Approximate values: calculated results with some random noise added.

If you need the conduction band lineup (LaLuO3 measured from NaHF2) for the LaLuO3 (001)/NaHF2 (01-12) interface, approximate r²SCAN+rVV10 with HSE06 band edges gives 2.09 eV.
The approximate r²SCAN+rVV10 with HSE06 band edges value of the conduction band lineup (BP measured from BaZnOS) for the BP (110)/BaZnOS (110) interface is 0.31 eV.
System: the Sb2Se3 (101)/CsICl2 (11-20) interface; functional: approximate r²SCAN+rVV10 with HSE06 band edges; conduction band lineup (Sb2Se3 measured from CsICl2): -1.46 eV.
Method: approximate r²SCAN+rVV10 with HSE06 band edges; property: conduction band lineup (GaP measured from K2S); structure: the GaP (110)/K2S (110) interface; value: about 0.9 eV.
